Estimates for ideal, clean interfaces

MgPd(111) on an Ag(111) substrate
functional: ML-predicted r2SCAN+rVV10
work of separation: 2.32 J/m²

Ag(111) on a Pt(110) substrate
functional: ML-predicted r2SCAN+rVV10
work of separation: 3.08 J/m²

YPt2(111) on a HfRu(111) substrate
functional: ML-predicted r2SCAN+rVV10
work of separation: 3.82 J/m²

ZrGeTe4(010) on a ThNiSn(110) substrate
functional: ML-predicted r2SCAN+rVV10
work of separation: 1.17 J/m²